Na2TiO3 (C2/c) | ML-HSE06 with spin-orbit coupling where it matters, averaged at 300 K, over all directions | mean hole mass in HSE06 2.83 mₑ
3C-SiC(001) covered by VPd₃ | ML-r2SCAN with HSE06 band edges (remark: this method failed a lab check) | electron barrier 0.70 eV
single-layer BiOBr supported on Ta₂Se | ML-r2SCAN+rVV10 | unrelaxed work of separation 0.27 J/m²
junction between Si₀.₀₉₃₇₅Ge₀.₉₀₆₂₅ and ZnS₀.₃₇₅Se₀.₆₂₅ (substrate: GaAs(001)) | ML-HSE06+SOC (remark: this method failed a lab check) | hole barrier from the first layer into the second 1.59 eV